Estimated by a model fitted to DFT

crystal  theory  remark  work of separation [J/m²]
Ta₂C(0001) (P3̄m1) with a Na(110) (Im3̄m) overlayer  estimated r2SCAN+rVV10  -  1.4
Pm-3m NiAl(111) on Pm-3m CoGa(110)  estimated r2SCAN+rVV10  -  3.21
La₂O₂S(011̄1) (P3̄m1) with a HfH₂(112) (I4/mmm) overlayer  estimated r2SCAN+rVV10  this method failed a lab check: work of separation  1.25
Fm-3m ThSe(100) on Pm-3m ThRh3(110)  estimated r2SCAN+rVV10  -  3.45
PbSe(100) (Fm3̄m) with a MgTe(101̄0) (P6₃mc) overlayer  estimated r2SCAN+rVV10  -  0.43
Fd-3m HfW2(110) on R-3 Mo3Te4(10-11)  estimated r2SCAN+rVV10  -  2.49
Ti₆O(0001) (P3̄1c) with a Ca(111) (Fm3̄m) overlayer  estimated r2SCAN+rVV10  -  2.19
Nd(0001) (P6₃/mmc) with a LaMg(111) (Pm3̄m) overlayer  estimated r2SCAN+rVV10  -  1.65
GaN(100) (F4̄3m) with a Ti₄O₅(001) (I4/m) overlayer  estimated r2SCAN+rVV10  this method failed a lab check: work of separation  4.29
I4/mcm Ba3TiS5(001) on P63/mmc LaSeF(10-10)  estimated r2SCAN+rVV10  -  0.88
Bi₂Al₄O₉(010) (Pbam) with a Cu₃VSe₄(110) (P4̄3m) overlayer  estimated r2SCAN+rVV10  -  0.85
YbHg(100) (Pm3̄m) with an YPd₃(100) (Pm3̄m) overlayer  estimated r2SCAN+rVV10  -  3.21
ZrTe₃(001) (P2₁/m) with a Gd₂BiO₂(001) (I4/mmm) overlayer  estimated r2SCAN+rVV10  -  2.13
ScNbO₄(110) (P2/c) with a KI(100) (Fm3̄m) overlayer  estimated r2SCAN+rVV10  -  0.35
Fm-3m Cs2TeBr6(111) on Fm-3m CaF2(111)  estimated r2SCAN+rVV10  -  0.25
F-43m InP(110) on Cmcm MgTi2O5(001)  estimated r2SCAN+rVV10  -  0.55
MnTiO₃(0001) (R3̄) with a Ni₃Si(110) (Pm3̄m) overlayer  estimated r2SCAN+rVV10  this method failed a lab check: work of separation  2.07
BaNiO₃(112̄0) (P6₃/mmc) with a Nb(100) (Im3̄m) overlayer  estimated r2SCAN+rVV10  this method failed a lab check: work of separation  4.92
RuO₂(110) (P4₂/mnm) with an Au(100) (Fm3̄m) overlayer  estimated r2SCAN+rVV10  -  1.25
CuAu(110) (P4/mmm) with a Mg(0001) (P6₃/mmc) overlayer  estimated r2SCAN+rVV10  -  2.61
MoO₂(100) (P4₂/mnm) with a Co(0001) (P6₃/mmc) overlayer  estimated r2SCAN+rVV10  -  1.75
HfN(100) (Fm3̄m) with a NbPd₃(101) (I4/mmm) overlayer  estimated r2SCAN+rVV10  -  2.73
P63/mmc MoTe2(0001) on P21 HfZrO4(001) [ferroelectric hafnia (100)]  estimated r2SCAN+rVV10  -  0.37
Cu₃TaSe₄(110) (P4̄3m) with a ZrGe₂(010) (Cmcm) overlayer  estimated r2SCAN+rVV10  this method failed a lab check: work of separation  1.01